Formula, Space group, Theory, Formation energy per atom [eV per atom]
SrCdOSe, "Cmcm, No. 63", ML-r²SCAN, -1.83
La2BiNF, I-4m2, ML-r²SCAN, -2.21